Machine-learning estimates, not calculations

Crystal & Functional & Remark & Work of separation [J/m^2] \\
\hline
Im$\bar{3}$m Li (110) deposited on Fm$\bar{3}$m LaTe (100) & ML-estimated r2SCAN+rVV10 & - & 0.73 \\
I4/m Ba$_2$CaWO$_6$ (001) deposited on I$\bar{4}$ ZnIn$_2$Se$_4$ (100) & ML-estimated r2SCAN+rVV10 & - & 0.42 \\
Fm$\bar{3}$m ZrC (100) deposited on R$\bar{3}$ Y$_6$WO$_{12}$ (01$\bar{1}$2) & ML-estimated r2SCAN+rVV10 & this method failed a lab check: work of separation & 1.29 \\
P6$_3$/mmc V$_2$AlC (0001) deposited on Fm$\bar{3}$m Al (111) & ML-estimated r2SCAN+rVV10 & - & 4.99 \\
Pm-3m CuAu3(100) on Cmcm YSi(111) & ML-estimated r2SCAN+rVV10 & - & 2.69 \\
I$\bar{4}$ ZnIn$_2$Te$_4$ (100) deposited on F$\bar{4}$3m InAs (100) & ML-estimated r2SCAN+rVV10 & - & 1.28 \\
I4/mmm Y$_2$BiO$_2$ (001) deposited on R$\bar{3}$m Bi$_4$Se$_3$ (0001) & ML-estimated r2SCAN+rVV10 & - & 2.56 \\
Fm-3m DyH2(111) on R-3c AlF3(0001) & ML-estimated r2SCAN+rVV10 & this method failed a lab check: work of separation & 1.12 \\
P6$_3$/mmc Ta$_3$AlC$_2$ (0001) deposited on Fm$\bar{3}$m ScSe (100) & ML-estimated r2SCAN+rVV10 & - & 2.16 \\
Hf(0001) on SnO2(101) (rutile structure) & ML-estimated r2SCAN+rVV10 & this method failed a lab check: a work of adhesion's change between two substrates & 6.22 \\
V (110) coating on W5Si3-type Mo$_5$Si$_3$ (101) & ML-estimated r2SCAN+rVV10 & this method has passed no lab check, and failed one on pairs that react & 5.16 \\
RuAl (110) coating on BaO-terminated cubic perovskite-type BaSnO$_3$ (001) & ML-estimated r2SCAN+rVV10 & this method failed a lab check: a work of adhesion's change between two substrates & 0.73 \\
Pbam Y4C5(110) on Im-3m K(111) & ML-estimated r2SCAN+rVV10 & - & 0.74 \\
P6$_3$/mmc MnAs (10$\bar{1}$0) deposited on Pnma MgB$_4$ (100) & ML-estimated r2SCAN+rVV10 & this method failed a lab check: work of separation & 1.07 \\
Fm$\bar{3}$m Co$_2$MnGa (100) deposited on C2/m Al$_2$O$_3$ (100) & ML-estimated r2SCAN+rVV10 & this method failed a lab check: work of separation & 1.12 \\
P6/mmm ZrB$_2$ (10$\bar{1}$1) deposited on I4/mmm In (110) & ML-estimated r2SCAN+rVV10 & - & 1.9 \\